Output of a DFT surrogate for real and hypothetical materials

According to ML-DD-r2SCANH with spin-orbit coupling, LiBiO3 in Pnma has an estimated electronic band gap of 2.2 eV.

According to ML-r2SCAN+rVV10, amorphous Zr54Bi46 oxynitride with 11% N (remark: a learned potential made the glass) has a formation energy per atom of -2.5 eV atom⁻¹.

At the ML-r2SCAN+rVV10 level, orthorhombic VGe in Pnma shows a shear elastic modulus of 63 GPa.

At the ML-DFT-LDA level, a (001)-oriented surface of tetragonal Sc5RhAu4 in P4/mmm shows a workfunction of 4.4 eV.